# Estimates from a network trained on simulations for possibly hypothetical materials

| Formula | Space group | System | Functional | Remark | Result |
|---|---|---|---|---|---|
| cubic ordered AuGa₁.₅Al₀.₅ (110) | Pn3̄m | - | ML-DFT (r2SCAN) | - | electron work function 4.56 eV |
| monoclinic YNbO₄ (yttrium niobate) | P2/c | Nb-on-Y antisite defect | ML-r²SCAN with HSE06 band edges | further charges may be stable | (+1/0) level relative to the valence band maximum 3.93 eV |
| MnTa/a-Al₂O₃ | - | - | ML-DFT (r2SCAN) | a learned potential made the glass; this method failed a lab check | effective gate work function φm,eff 3.94 eV |
| orthorhombic Ta₄CoGe₃N₃ (112) | Cmcm | - | ML-DFT (r2SCAN) | - | surface energy 1.36 J/m2 |
| TiO₂(112) (I4₁/amd) on top of cubic NaCl(110), fit 3 | - | - | ML-r²SCAN+rVV10 | this method failed a lab check | work of separation W_sep 0.51 J/m2 |
| C18H12MnN2O4 | P-1 | (010) surface | ML-r²SCAN+rVV10 | - | ionization potential 4.33 eV |
| cubic Sr₃SnO | Pm3̄m | - | ML-DFT (r2SCAN) | - | elastic shear modulus 40.8 GPa |
| triclinic Sc₄Zn₃Cd₂Ge₃PdO₁₉ (023) | P1̄ | - | ML-DFT (r2SCAN) | - | ionization potential 6.30 eV |
| tetragonal MgGa₂SiP₄ | I4̄2m | substitutional Sn impurity at the Ga site | ML-hybrid DFT (HSE06) | further charges may be stable | (+1/0) level relative to the valence band maximum 2.17 eV |
| tetragonal Rh₄Zn₃Sb | I4/mmm | - | ML-DFT (r2SCAN) | - | incompressibility 196 GPa |
| rhombohedral Sb (antimony) | R3̄m | platinum dissolved at low concentration | ML-r²SCAN+rVV10 | - | solution energy referenced to the solute's elemental chemical potential 0.11 eV |
| Sb-Se-Si glass (25 at.% Se and 24 at.% Si, balance Sb) | - | - | ML-r²SCAN+rVV10 | a learned potential made the glass | mass density 4.94 g/cm3 |
| trigonal Mg₂Al₆CuS₁₂ | P3 | - | ML-DFT (r2SCAN) | - | incompressibility 56 GPa |
| Ta2Si on Cd2SeTe(110) | - | - | ML-DFT (r2SCAN) | - | interfacial energy per unit area (γ_int) 1.38 J/m2 |
| trigonal K₂SF₆ | P3̄m1 | - | ML-DFT (r2SCAN) | - | hole mass 7.5 m_e |
| cubic ScRuPdGa | F4̄3m | - | ML-DFT (r2SCAN) | - | elastic shear modulus 74 GPa |
| NiBi₂/Ge(111) interface | - | - | ML-DFT (r2SCAN) | - | interfacial energy per unit area (γ_int) 0.34 J/m2 |
| Bi2CuSbO6 | P21/c | Mg on Cu's site, in the growth that favours it most | ML-r²SCAN with HSE06 band edges | further charges may be stable | energy of defect formation with the Fermi level at the gap centre 0.98 eV |
| BiTaO4 | Pnna | - | ML-DFT (r2SCAN) | - | electronic contribution to the dielectric constant 5.31 |
| triclinic Na₆Ac₂O₅(O₂) | P1̄ | - | ML-DFT (r2SCAN) | - | ΔHf -2.12 eV atom⁻¹ |
| monoclinic HgCd₂S₃ | Cc | substitutional P impurity at the S site, in the growth that favours it most | ML-r²SCAN+rVV10 with HSE06 band edges | further charges may be stable | energy of defect formation with the Fermi level at the gap centre 1.59 eV |
| Mg2OS | I-42d | Mg migration by the interstitial mechanism, charge: 2, path: the easiest | ML-r²SCAN on a learned potential's paths | - | migration barrier 1.05 eV |
| Y5Sb4Se | Immm | (103) surface | ML-r²SCAN+rVV10 | - | electron work function 3.62 eV |
| La5Y4Sb6Ir5 | Immm | (011) surface | ML-DFT (r2SCAN) | - | electron work function 3.38 eV |